Estimates, from a fitted model

Table. ML-estimated a lattice parameter [ångströms].
Sn0.58Ca0.42S [Fm-3m] is 5.599
TiGe0.23Ni1.77Si [Fm-3m] is 7.79
Gd4Be33Rh16 [I-43d] is 8.94
Cs2AgBi0.14Sb0.86Br6 [Fm-3m] is 11.14
Pd3 Pt1 [Pm-3n] is 3.932
Fe1 In1 S1 [P213] is 5.129
Ni1 S4 Sb2 [Fd-3m] is 9.52
Cs4 Cu2 F12 Pd1 [I41/amd] is 9.09
CuCr1.43Ti0.57Se4 [Fd-3m] is 10.18
Mg1 P1 Pt2 [Fm-3m] is 6.47
O2 Ta1 Y2 [I4/mmm] is 3.886
NbFe2Al [Fm-3m] is 6.002
glaserite-type Rb3YV2O8 is 5.957
Er0.9Tb0.1Bi2BrO4 [P4/mmm] is 3.865
Br18 Nb6 Tl2 V1 [R-3] is 9.34
YbIn8Sn0.86Au4.14 [P4/mmm] is 7.11